ML estimates for known or invented materials (not simulated directly)

Formula; Symmetry; Functional; c-axis hole effective mass [m0]
Cs2Rb3CuSb2; R-3m, #166; ML-r2SCAN+rVV10; 1.3